68.3ZrO2·24.2Y2O3·7.5HfO2 glass
functional: ML-r²SCAN+rVV10
remark: a learned potential made the glass
energy of formation: -3.76 eV/atom

71SiO2·25.8B2O3·3.2Y2O3 glass
functional: ML-r²SCAN+rVV10
remark: a learned potential made the glass
energy of formation: -2.85 eV/atom

Fe16As69N15 glass (mass density 2.502 g cm⁻³)
functional: ML-r²SCAN+rVV10
remark: a learned potential made the glass
energy of formation: 0.14 eV/atom

70GeO2·30WO3 glass
functional: ML-r²SCAN+rVV10
remark: a learned potential made the glass
energy of formation: -1.87 eV/atom

57.1HfO2·21.4Y2O3·21.4Ta2O5 glass
functional: ML-r²SCAN+rVV10
remark: a learned potential made the glass
energy of formation: -3.58 eV/atom

80SiO2·20HfO2 glass
functional: ML-r²SCAN+rVV10
remark: a learned potential made the glass
energy of formation: -3.08 eV/atom

51.3In2O3·22.6Ga2O3·26.1GeO2 glass
functional: ML-r²SCAN+rVV10
remark: a learned potential made the glass
energy of formation: -1.83 eV/atom

Ga7Te70S23 glass
functional: ML-r²SCAN+rVV10
remark: a learned potential made the glass
energy of formation: -0.01 eV/atom

Ge11Si29Te51Se9 glass
functional: ML-r²SCAN+rVV10
remark: a learned potential made the glass
energy of formation: -0.01 eV/atom

amorphous N81Zr14Si5 oxide
functional: ML-r²SCAN+rVV10
remark: a learned potential made the glass
energy of formation: -1.52 eV/atom

amorphous Zn51Sn24La17In8 oxide
functional: ML-r²SCAN+rVV10
remark: a learned potential made the glass
energy of formation: -2.03 eV/atom

63TiO2·24Nb2O5·13La2O3 glass
functional: ML-r²SCAN+rVV10
remark: a learned potential made the glass
energy of formation: -3.26 eV/atom

glassy Zr65Ta9Si9P17
functional: ML-r2SCAN
remark: a learned potential made the glass
energy of formation: -0.60 eV/atom

Ge25As36Te39 glass
functional: ML-r²SCAN+rVV10
remark: a learned potential made the glass
energy of formation: 0.09 eV/atom

glassy Ni64W20Mo16
functional: ML-r2SCAN
remark: a learned potential made the glass
energy of formation: 0.14 eV/atom

Si38As27Sb25P10 glass
functional: ML-r²SCAN+rVV10
remark: a learned potential made the glass
energy of formation: 0.10 eV/atom

68.6Ta2O5·21.9Bi2O3·9.5SiO2 glass
functional: ML-r²SCAN+rVV10
remark: a learned potential made the glass
energy of formation: -2.74 eV/atom

W34Al13Si30H23 glass (mass density 2.545 g cm⁻³)
functional: ML-r²SCAN+rVV10
remark: a learned potential made the glass
energy of formation: 0.22 eV/atom

amorphous Sn56W19Zn14Al11 oxide
functional: ML-r²SCAN+rVV10
remark: a learned potential made the glass
energy of formation: -1.97 eV/atom

43.5Sc2O3·30.4La2O3·26.1GeO2 glass
functional: ML-r²SCAN+rVV10
remark: a learned potential made the glass
energy of formation: -3.47 eV/atom

amorphous As17S58Ag25
functional: ML-r²SCAN+rVV10
remark: a learned potential made the glass
energy of formation: -0.01 eV/atom

Zr64Mo17Te19 glass
functional: ML-r2SCAN
remark: a learned potential made the glass
energy of formation: -0.27 eV/atom

a-Si0.67Zn0.22B0.11O0.95N0.51
functional: ML-r²SCAN+rVV10
remark: a learned potential made the glass
energy of formation: -2.00 eV/atom

In6Ge34Te60 glass
functional: ML-r²SCAN+rVV10
remark: a learned potential made the glass
energy of formation: 0.01 eV/atom